Properties predicted by machine learning.

Formula, Symmetry, Case, Theory, Remark, Result
cubic Na₂Se (110) deposited on hexagonal Si₃N₄ (101̄0), -, -, ML-r2SCAN+rVV10 with HSE06 band edges, -, hole barrier from Na₂Se into Si₃N₄ 0.42 eV
Cu2SiSe3, Cc, "Sn on Cu's site, in the growth that favours it most", ML-r2SCAN with HSE06 band edges, further charges may be stable, E_form (E_F at midgap) 2.24 eV